Properties predicted by machine learning (not calculations).

Calculations on As-S-Te-Ge glass (28 at.% S, 24 at.% Te and 20 at.% Ge, balance As) with ML-r2SCAN+D3 (remark: a learned potential made the glass) yield a formation energy of -0.03 eV/atom.
Calculations on silicon lanthanum titanium oxide glass (Si0.53La0.4Ti0.07O1.8) with ML-r²SCAN (remark: a learned potential made the glass) yield a formation energy of -3.30 eV/atom.
Calculations on SrSiTaON glass (25.1 at.% Sr, 14 at.% Si, 3.4 at.% Ta, 48.8 at.% O and 8.6 at.% N) with ML-r²SCAN (remark: a learned potential made the glass) yield a formation energy of -2.88 eV/atom.
With ML-r²SCAN, we obtain for amorphous Si50Ti31Al11Y8 oxide (remark: a learned potential made the glass) a formation energy of -3.05 eV/atom.
Calculations on YSiON glass (24.6 at.% Y, 16.4 at.% Si, 37.8 at.% O and 21.2 at.% N) with ML-r²SCAN (remark: a learned potential made the glass) yield a formation energy of -2.73 eV/atom.
Calculations on amorphous As87La13 oxynitride with 22% N with ML-r²SCAN (remark: a learned potential made the glass) yield a formation energy of -1.71 eV/atom.
Calculations on amorphous Ge24Si16Te47S13 with ML-r2SCAN+D3 (remark: a learned potential made the glass) yield a formation energy of -0.05 eV/atom.
With ML-r²SCAN, we obtain for amorphous Si74V21Sc5 oxynitride with 34% N (remark: a learned potential made the glass) a formation energy of -2.19 eV/atom.
With ML-r2SCAN+D3, we obtain for GaSe3 glass (remark: a learned potential made the glass) a formation energy of -0.29 eV/atom.
With ML-r²SCAN, we obtain for amorphous Si74Sr15Y11 oxide (remark: a learned potential made the glass) a formation energy of -3.08 eV/atom.
With ML-r2SCAN+D3, we obtain for Se-As-Ga glass (30 at.% As and 15 at.% Ga, balance Se) (remark: a learned potential made the glass) a formation energy of -0.21 eV/atom.
With ML-r²SCAN, we obtain for silicon aluminum strontium oxide glass (Si0.61Al0.31Sr0.08O1.765) (remark: a learned potential made the glass) a formation energy of -3.02 eV/atom.
With ML-r²SCAN, we obtain for amorphous Si46Al37Mg17 oxide (remark: a learned potential made the glass) a formation energy of -2.99 eV/atom.
With ML-r²SCAN, we obtain for silicon scandium oxide glass (Si0.96Sc0.04O1.98) (remark: a learned potential made the glass) a formation energy of -2.94 eV/atom.
Calculations on TiSiON glass (21.6 at.% Ti, 15.7 at.% Si, 38.9 at.% O and 23.8 at.% N) with ML-r²SCAN (remark: a learned potential made the glass) yield a formation energy of -2.17 eV/atom.
With ML-r²SCAN, we obtain for SiSrAlON glass (20.8 at.% Si, 12.2 at.% Sr, 7.7 at.% Al, 46.8 at.% O and 12.4 at.% N) (remark: a learned potential made the glass) a formation energy of -2.69 eV/atom.
Calculations on germanium scandium oxide glass (Ge0.94Sc0.06O1.97) with ML-r²SCAN (remark: a learned potential made the glass) yield a formation energy of -2.16 eV/atom.
With ML-r²SCAN, we obtain for amorphous Si61Sc30Ti9 oxynitride with 19% N (remark: a learned potential made the glass) a formation energy of -2.75 eV/atom.
Calculations on amorphous Si60Y34Ti6 oxynitride with 29% N with ML-r²SCAN (remark: a learned potential made the glass) yield a formation energy of -2.65 eV/atom.
Calculations on AlSiSrON glass (24.1 at.% Al, 15.8 at.% Si, 1.7 at.% Sr, 36.9 at.% O and 21.6 at.% N) with ML-r²SCAN (remark: a learned potential made the glass) yield a formation energy of -2.30 eV/atom.
Calculations on aluminum titanium silicon oxide glass (Al0.59Ti0.34Si0.07O1.705) with ML-r²SCAN (remark: a learned potential made the glass) yield a formation energy of -3.06 eV/atom.
Calculations on Te-Ga-Ge glass (16 at.% Ga and 10 at.% Ge, balance Te) with ML-r2SCAN+D3 (remark: a learned potential made the glass) yield a formation energy of -0.06 eV/atom.
Calculations on AlSiScSrON glass (13.8 at.% Al, 14.2 at.% Si, 8.1 at.% Sc, 2.3 at.% Sr, 57.9 at.% O and 3.7 at.% N) with ML-r²SCAN (remark: a learned potential made the glass) yield a formation energy of -3.05 eV/atom.
With ML-r²SCAN, we obtain for amorphous Sb56Y28Ta16 oxynitride with 36% N (remark: a learned potential made the glass) a formation energy of -1.81 eV/atom.
With ML-r²SCAN, we obtain for amorphous Si94Ta6 oxynitride with 32% N (remark: a learned potential made the glass) a formation energy of -2.20 eV/atom.
With ML-r²SCAN, we obtain for SiMgON glass (29.8 at.% Si, 7.5 at.% Mg, 53.9 at.% O and 8.8 at.% N) (remark: a learned potential made the glass) a formation energy of -2.60 eV/atom.
With ML-r²SCAN, we obtain for silicon strontium magnesium lanthanum oxide glass (Si0.42Sr0.35Mg0.16La0.07O1.455) (remark: a learned potential made the glass) a formation energy of -3.17 eV/atom.
Calculations on amorphous As85Y9Al6 oxide with ML-r²SCAN (remark: a learned potential made the glass) yield a formation energy of -2.04 eV/atom.
With ML-r²SCAN, we obtain for tantalum silicon yttrium titanium oxide glass (Ta0.45Si0.25Y0.17Ti0.13O2.14) (remark: a learned potential made the glass) a formation energy of -3.07 eV/atom.
With ML-r2SCAN+D3, we obtain for Te-Sb glass (7 at.% Sb, balance Te) (remark: a learned potential made the glass) a formation energy of 0.09 eV/atom.
Calculations on amorphous Si53Al47 oxynitride with 23% N with ML-r²SCAN (remark: a learned potential made the glass) yield a formation energy of -2.51 eV/atom.
Calculations on Te-Se-Si glass (25 at.% Se and 21 at.% Si, balance Te) with ML-r2SCAN+D3 (remark: a learned potential made the glass) yield a formation energy of -0.09 eV/atom.